Calculated results with some random noise added

According to approximate HSE06, a single Cl atom replacing S paired with the Mo monovacancy at nearest-neighbour distance in bulk 2H-MoS2 (remark: Cl_S–v_Mo(-3) may not be converged; v_Mo(-3) may not be converged) has a binding energy of the complex formed via Cl_S(0) + v_Mo(-3) → Cl_S–v_Mo(-3) of 2.22 eV.

At the approximate HSE06 level, the Al_Hf substitutional defect and the H interstitial on neighbouring sites in monoclinic HfO2 (P21/c) shows a charge-neutral pair binding energy of 5.31 eV.

According to approximate HSE06, interstitially diffusing Fe in charge state +1 in SiO2 (P3221) (α-quartz, unpaired electrons: 3) has a migration barrier (along [0 0 1]) of 0.12 eV.

According to approximate HSE06, a H_i interstitial beside N replacing a B atom in h-BN (P63/mmc) (remark: some electrons of N_B–H_i(-3) may be the host's own; N_B–H_i(-3) may not be converged; the host may rearrange around N_B(-1)) has a charge-conserving binding energy for N_B(-1) + H_i(-1) + e⁻ → N_B–H_i(-3) of 2.09 eV.